Surrogate-model predictions

Calculations on Re migration by the vacancy mechanism in SiC (space group F-43m) (3C, on Si's site, paired with a vacancy of Si, charge -2) with ML-predicted DFT-r2SCAN yield a migration barrier of 3.51 eV. Calculations on interstitial chromium (Cr_i) diffusion in rutile tin(IV) oxide (q=+2) with surrogate DFT-HSE06 yield a migration barrier of 0.94 eV. Calculations on V_B-mediated Be_B diffusion in zinc-blende boron monoarsenide (q=-4) with ML-DFT-HSE06 yield a migration barrier of 3.45 eV. Calculations on interstitial cadmium (Cd_i) diffusion in gallium monophosphide (GaP) (q=+2) with surrogate DFT-HSE06 yield a migration barrier of 0.83 eV. With estimated DFT-r2SCAN, we obtain for interstitial silicon (Si_i) diffusion in aluminium arsenide (AlAs) (q=0) a migration barrier of 0.89 eV. Calculations on N migration by the interstitial mechanism in HfO2 (space group P21/c) (monoclinic, charge -1) with ML-DFT-r2SCAN yield a migration barrier of 1.88 eV. Calculations on Ag migration by the interstitial mechanism in Ga2O3 (space group C2/m) (β-phase, charge +2) with surrogate DFT-r2SCAN yield a migration barrier of 0.32 eV. With estimated DFT-r2SCAN, we obtain for V_Te-mediated N_Te diffusion in cadmium(II) telluride (CdTe) (q=+3) a migration barrier of 1.46 eV. With ML-estimated DFT-r2SCAN, we obtain for V_Ca-mediated Si_Ca diffusion in fluorite-type calcium difluoride (q=0) a migration barrier of 2.03 eV. Calculations on V_O-mediated P_O diffusion in magnesium monoxide (MgO) (q=+3) with ML-DFT-r2SCAN yield a migration barrier of 2.64 eV. With ML-DFT-HSE06, we obtain for interstitial titanium (Ti_i) diffusion in aluminium nitride (AlN) (q=+4) a migration barrier of 2.13 eV.